Surrogate-model predictions

compound; space group; case; functional; result
baddeleyite-type HfO2; -; interstitial Li beside an Y atom occupying a Hf site; estimated HSE06; energy released by the reaction Y_Hf(-1) + Li_i(0) → Y_Hf–Li_i(-1) 0.17 eV
crystalline InGaZnO4, with Ga and Zn ordered in rows; -; Mg on In's site next to W on Zn's site; ML-predicted HSE06; binding energy associated with Mg_In(-1) + W_Zn(+2) → Mg_In–W_Zn(+1) 0.6 eV
In0.5Ga0.5As, with In and Ga in alternate (001) planes (the real alloy is mostly random); -; Y occupying one In site immediately neighbouring the F interstitial; ML-estimated HSE06; binding energy of the neutral pair 0.38 eV
diamond cubic Si; Fd-3m; interstitial Cl next to interstitial vanadium (V, which isn't a vacancy); surrogate DFT-HSE06; binding energy Eb ((Clᵢ–vanadiumᵢ)•• from Clᵢ• + vanadiumᵢ•, isolated defects minus complex) 0.53 eV
zinc-blende GaAs; -; K_Ga-K_Ga pair; surrogate HSE06; neutral-state association energy 1.02 eV
rock-salt MgO; -; Ga at a site normally held by Mg with a single S atom replacing O as its nearest neighbour; estimated HSE06; binding energy (positive if they attract) (Ga_Mg(+1) + S_O(+2) → Ga_Mg–S_O(+3)) -0.61 eV
sphalerite (ZnS); -; C_Zn-Ni_Zn complex; ML-estimated HSE06; binding energy (positive if they attract) (Fermi level at the conduction band's bottom) -0.34 eV
α-Al2O3; -; single Cd atom replacing Al and substitutional Sn on the Al site on neighbouring sites; ML-estimated HSE06; binding energy (positive if they attract) (between neutral defects) 5.52 eV
wurtzite GaN; -; nearest-neighbor pair of Sr substituting for Ga and substitutional In on the Ga sublattice; ML-predicted HSE06; stabilization energy of the pair in In_Ga(0) + Sr_Ga(+1) → In_Ga–Sr_Ga(+1) 0.01 eV
wurtzite ZnO; P63mc; one Fe atom in place of a host Zn atom as a nearest neighbour of one N atom in an interstitial position; ML-estimated HSE06; binding energy with pair and constituents neutral 1.14 eV
molybdenite (MoS2); P63/mmc; nearest-neighbor pair of tungsten at a molybdenum site and magnesium replacing a molybdenum atom; estimated HSE06; association energy for Mg_Mo(-2) + W_Mo(0) → Mg_Mo–W_Mo(-2) -0.05 eV
zinc-blende CdTe; F-43m; Hf on Cd's site next to interstitial vanadium (V, which isn't a vacancy); ML-HSE06 hybrid DFT; binding energy (positive if they attract) (Hf_Cd(+2) + vanadium_i(0) + e⁻ → Hf_Cd–vanadium_i(+1)) 0.5 eV
zinc-blende SiC; -; Cl in place of one C atom beside Au substituting for C; estimated HSE06; binding energy with pair and constituents neutral 3.6 eV
β-Si3N4; P63/m; Fe_Si-Fe_Si complex; ML-predicted HSE06; binding energy (positive if they attract) (Fermi level at the valence band's top) 0.01 eV
bixbyite Sc2O3; -; Al substituting for Sc paired with Hf at a Sc site; estimated HSE06; binding energy (positive if they attract) (Al_Sc(0) + Hf_Sc(-1) → Al_Sc–Hf_Sc(-1)) 0.24 eV
HfZrO4; Pc; Li occupying one Hf site directly beside Y occupying one Zr site, an ordered alloy; ML-HSE06; binding energy (positive if they attract) (Li_Hf(+1) + Y_Zr(0) → Li_Hf–Y_Zr(+1)) 1.14 eV